Values estimated by a neural network for real and hypothetical materials (not calculations).

TiO2 (I-42d, #122), gold dopant on an oxygen site (Au_O) by ML-DD-RSH-CAM (remark: further charges may be stable) => transition level above valence band (+1/0) 4.6 eV
Nb6MnGa (Pm-3) by ML-r2SCAN => shear modulus 87 GPa
Zn2TiO4 (R-3, #148), (21-31) slab by ML-PBEsol => ionization energy 6.5 eV
Fe2Co5Si (R-3m, #166) by ML-r2SCAN => plasma frequency 6.1 eV
amorphous Ge26.1Al8.7O65.2 by an ML model of a learned potential => density 3.2 g/cm³
BaAg2O2 (I41/amd, #141), nitrogen dopant on an oxygen site (N_O) by ML-r²SCAN with HSE06 band edges (remark: further charges may be stable) => transition level above valence band (0/-1) 1.5 eV
SrMg5Mn2Cu3 (Immm, #71), Cu_Sr–Sr_Cu double antisite, charge: 0 by ML-r2SCAN => energy to exchange two nearby atoms 2.3 eV
NaBiS2 (Fd-3m, #227), sulfur antisite on the sodium site (S_Na) by ML-HSE06 (remark: further charges may be stable) => transition level above valence band (+1/0) 1.1 eV
Na2SeO3 (P-3, #147), (01-11) slab by ML-r²SCAN+rVV10 => surface energy 0.4 J/m²
Al solute in W at 600 K by ML-r2SCAN => free energy of segregation to grain boundaries -0.6 eV
Li5VO5 (Pbcm, #57), (010) slab, from the bulk band edges by ML-r2SCAN => ionization energy 5.4 eV
La2Ag5Zn5 (Pmmm, #47) by ML-r2SCAN => plasma frequency 4.7 eV